a-AlLaON (31.5 at.% Al, 9.4 at.% La, 54.3 at.% O and 4.7 at.% N); ML-r2SCAN+rVV10 (remark: a learned potential made the glass); formation energy: -3.19 eV per atom
intermetallic Li$_{14}$Al$_{7}$Zn$_{8}$Ni$_{8}$ (Pm, No. 6); ML-r2SCAN; bulk elastic modulus: 70 GPa
a-AlSiBON (26.8 at.% Al, 12.1 at.% Si, 4.3 at.% B, 28.4 at.% O and 28.4 at.% N); ML-r2SCAN with HSE06's shift (remark: a learned potential made the glass; this method failed a lab check); predicted E$_{Tauc}$: 4.82 eV
CaPtP$_{2}$ (calcium platinum phosphide) (P2/m, No. 10), (100) surface plane; ML-r2SCAN; vacuum work function: 3.40 eV
US2Cl2 (C2/m), (001) surface; ML-r2SCAN+rVV10; E$_{vac}$ − E$_{VBM}$: 6.09 eV
a-ZrHfON (19.9 at.% Zr, 15 at.% Hf, 55.3 at.% O and 9.8 at.% N); ML-r2SCAN (remark: a learned potential made the glass); dielectric constant κ (static): 24.0
a-Al-C-H-N (23 at.% C, 21 at.% H and 10 at.% N, balance Al, 2.168 g/cc); ML-r2SCAN (remark: a learned potential made the glass); dielectric constant κ (static): 9.7
VNi2 on H-terminated diamond(001); ML-r2SCAN; specific interface energy γ$_{i}$: 2.75 J/m2
KNbO3/BiYO3 on BiInO3(001); an ML model of a dielectric-dependent hybrid with spin–orbit coupling (remark: this method failed a lab check); hole barrier from KNbO$_{3}$ into BiYO$_{3}$: -0.58 eV
amorphous Hf57Si26C9Al8 oxide; ML-r2SCAN+rVV10 (remark: a learned potential made the glass); elastic modulus (E): 110 GPa
Pr2Mo2O9 (P21/c), neutral O vacancy, O-rich; ML-HSE06; defect formation enthalpy ΔH$_{f}$: 4.14 eV
Ca$_{0.5}$Sr$_{0.5}$ZrO$_{3}$/BaGeO$_{3}$ heterojunction, coherently strained to (001)-oriented SrHfO$_{3}$; an ML model of a dielectric-dependent hybrid with spin–orbit coupling (remark: this method failed a lab check); electron barrier from Sr$_{0.5}$Ca$_{0.5}$ZrO$_{3}$ into BaGeO$_{3}$: -3.60 eV
Li$_{4}$CoPdS$_{4}$ (lithium cobalt palladium sulfide) (P1, No. 1); ML-r2SCAN; formation energy per atom: -0.99 eV per atom
a-In-Al-B-O (cation ratio In:Al:B = 75:18:7); ML-r2SCAN with HSE06's shift (remark: a learned potential made the glass; this method failed a lab check); predicted E$_{Tauc}$: 2.48 eV
Mg4AgH8 (Pm-3m); ML-r2SCAN; bulk elastic modulus: 59 GPa
amorphous Al61Y26Ta8Si5 oxide; ML-HSE06 (remark: a learned potential made the glass); predicted bandgap energy with band tails included: 5.30 eV
intermetallic Sc$_{3}$Pd$_{2}$W (P4/mmm, No. 123); ML-r2SCAN; shear modulus G: 41.2 GPa
CuGaCOCl$_{4}$ (P$\bar{1}$, No. 2), (001) surface plane, from the bulk band edges; ML-HSE06; E$_{vac}$ − E$_{VBM}$: 7.75 eV
SrRhBN (P4/nmm, No. 129), (102) surface plane; ML-r2SCAN; surface energy: 1.04 J/m2
CsV(SO$_{4}$)$_{2}$ (P$\bar{3}$m1, No. 164); ML-r2SCAN+U; predicted energy band gap: 1.46 eV
Cu$_{3}$NbSe$_{4}$(100)/SrNb$_{2}$O$_{6}$(101) stack; ML-r2SCAN+rVV10 (remark: this method failed a lab check); interface separation energy: 0.71 J/m2
GeAs$_{2}$O$_{7}$ (Pnn2, No. 34), (010) surface plane, from the bulk band edges; ML-HSE06; E$_{vac}$ − E$_{VBM}$: 11.24 eV
bcc Ta, Nb in dilute solid solution; ML-r2SCAN; solution energy relative to the elemental solute: 0.06 eV
Sr$_{2}$Zn$_{2}$As$_{3}$ (strontium zinc arsenide) (C2/m, No. 12), arsenic-site sulfur ($\mathrm{S_{As}}$); ML-r2SCAN with HSE06 band edges (remark: further charges may be stable); E(0/1+) - E$_{VBM}$: 0.61 eV